Compound	Space group	System	Method	Remark	Transition level above valence band (+1/0) [eV]
GaAlSe3	Pm	Se on Ga's site	ML-r2SCAN+rVV10 with HSE06 band edges	further charges may be stable	0.47
ScAl3N4	Cmmm	O on N's site	ML-r2SCAN with HSE06 band edges	further charges may be stable	3.42
Sb2O5	Pmmn	Cl-for-O substitution (ClO)	ML-DFT-HSE06	further charges may be stable	2.55
In7GeIrO8	F-43m	N-for-O substitution (NO)	ML-r2SCAN with HSE06 band edges	further charges may be stable	0.32
V2O5	Cmcm	H interstitial defect (H_i)	ML-r2SCAN+rVV10 with HSE06 band edges	further charges may be stable	2.77
KHfS2F	P21/m	Cl-for-S substitution (ClS)	ML-DFT-HSE06	further charges may be stable	2.71
La2O2S	P-3m1	Tm-for-La substitution (TmLa)	ML-r2SCAN with HSE06 band edges	further charges may be stable; 4f levels left out	0.29
HfZn3WO8	R-3	Zn interstitial (Zn_i)	ML-DFT-HSE06	further charges may be stable	3.83
Sc4Al2O9	P21/c	O vacancy (VO)	ML-DD-RSH-CAM	further charges may be stable	5.64
BaMg2P2	P-3m1	La-for-Ba substitution (LaBa)	ML-r2SCAN+rVV10 with HSE06 band edges	further charges may be stable	1.75
CNAS (Ca3Al3NbSi2O14)	-	Be-for-Al substitution (BeAl)	ML-r2SCAN with HSE06 band edges	further charges may be stable	1.05
columbite MgNb2O6	-	H interstitial defect (H_i)	ML-DFT-HSE06	further charges may be stable	4.19